These calculated values have been blurred a little, so none is exact.

Approximate HSE puts the pair binding energy (Sc(Hf)^{1-} + Ti(Hf)^{0} ⇌ (Sc(Hf)–Ti(Hf))^{1-}, isolated defects minus complex) for the Ti(Hf)–Sc(Hf) pair in ferroelectric orthorhombic HfO2 at 0.2 eV.
The approximate PBE0 data give the pair binding energy (Sr(Hf)^{2-} + V(O)^{0} ⇌ (Sr(Hf)–V(O))^{2-}, isolated defects minus complex) for the V(O)–Sr(Hf) pair in ferroelectric orthorhombic HfO2 as 0.31 eV.
What does approximate HSE give for the pair binding energy (p-type limit, EF = Ev, isolated defects minus complex) of the V(N)–B(Si) pair in β-N4Si3? 3.48 eV.
In approximate PBE0, the pair binding energy (Ti(Al)^{0} + H(i)^{1-} ⇌ (Ti(Al)–H(i))^{1-}, isolated defects minus complex) associated with the H(i)–Ti(Al) pair in AlN is about 0.67 eV.
